Zn4O3S (P-43m), antisite S on the Zn sublattice (S_Zn); ML-r²SCAN with HSE06 band edges (remark: further charges may be stable); donor ionization energy (+1/0): 1.5 eV
Zr3TiO8 (I-42m), Nb on Ti's site; ML-HSE06 (remark: further charges may be stable); donor ionization energy (+1/0): 1.1 eV
Li8N2Te (I41md), F substituting for Te (F_Te); ML-HSE06 (remark: further charges may be stable); donor ionization energy (+1/0): 1.7 eV
Nb2ZrCrO6 (P4mm), interstitial H; ML-HSE06 (remark: further charges may be stable); donor ionization energy (+1/0): 0.6 eV